Estimates, from a fitted model

Columns: ML-estimated indentation hardness [GPa]; ML-estimated bulk modulus [gigapascals]; ML-estimated thermal conductivity k [W/(m K)]
Cr2O | 10.2 190 10.9
Nb2Ni | 8.5 203 12.9
Ti4Co2Si5 | 14.1 168 6.4
Sm3Al5O12 | 15.3 181 8.3
FeCoPdPt | 2.20 202 65
Ru0.6V0.4 | 5.7 258 15.6
Se3Y2 | 2.75 55 2.59
Sr3Pr3Hf2Ag3S13 | 2.71 63 0.77